Formula & Theory & Electron barrier [eV] \\
\hline
Ru(0001) on Mg$_2$SiO$_4$(100) (olivine structure) & ML-r²SCAN+rVV10 with HSE06 band edges & 3.43 \\
Cd(0001) on SrO(110) (rock salt structure) & ML-r²SCAN+rVV10 with HSE06 band edges & 1.53 \\
W(110) on NaTaO3(010) (orthorhombic perovskite structure) & ML-r²SCAN+rVV10 with HSE06 band edges & 0.11 \\
Ru(0001) on YOF(0001) (rhombohedral oxyfluoride structure) & ML-r²SCAN+rVV10 with HSE06 band edges & 3.09 \\
Pt$_3$Sn(111) on TiO$_2$(100) (rutile structure) & ML-r²SCAN+rVV10 with HSE06 band edges & 0.38 \\
Rh(111) on Ga$_2$O$_3$(010) (β-gallia structure) & ML-r²SCAN+rVV10 with HSE06 band edges & 1.39 \\
Zn(0001) on LiTaO$_3$(10−10) (lithium niobate structure) & ML-r²SCAN+rVV10 with HSE06 band edges & 0.93 \\
Cr(110) on YPO$_4$(100) (zircon structure) & ML-r²SCAN+rVV10 with HSE06 band edges & 3.31 \\
Sn(100) on BeAl$_2$O$_4$(101) (olivine structure) & ML-r²SCAN+rVV10 with HSE06 band edges & 4.57 \\
CuAu(101) on NaF(110) (rock salt structure) & ML-r²SCAN+rVV10 with HSE06 band edges & 3.90 \\
Al(001) on Li$_2$SiO$_3$(100) (lithium metasilicate structure) & ML-r²SCAN+rVV10 with HSE06 band edges & 2.75 \\
Co(0001) on In$_2$O$_3$(01−12) (corundum structure) & ML-r²SCAN+rVV10 with HSE06 band edges & -0.25 \\